Surrogate-model predictions

surrogate r²SCAN+rVV10 gives a half-Heusler LiZnP(110)/fluorite CaF2(110) junction a work of separation of 1.2 J/m2.
surrogate r²SCAN+rVV10 gives the Cd(0001)/MoC(10−11) interface (remark: this method has passed no lab check, and failed one on pairs that react) a work of separation of 2 J/m2.
surrogate r²SCAN+rVV10 gives a zinc-blende ZnTe(111)A/rhombohedral Ca2PI(0001) junction a work of separation of 0.8 J/m2.
surrogate r²SCAN+rVV10 predicts that an orthorhombic perovskite NaMgF3(001)/monoclinic HfSe3(001) junction has a work of separation of 0.3 J/m2.
surrogate r²SCAN+rVV10 gives a hexagonal Y5Ge3(10-10)/tetragonal CuAl2(110) junction a work of separation of 2.4 J/m2.
surrogate r²SCAN+rVV10 gives R-3m RbSmS2(0001) on I4/mmm Ba2ZrO4(001) a work of separation of 0.2 J/m2.
surrogate r²SCAN+rVV10 predicts that a cubic PtAl(100)/fcc Pb(110) junction has a work of separation of 1.6 J/m2.
surrogate r²SCAN+rVV10 predicts that P63/mmc Ti3SiC2(10-12) on P-3m1 MgCl2(0001) (remark: this method failed a lab check: work of separation) has a work of separation of 0.3 J/m2.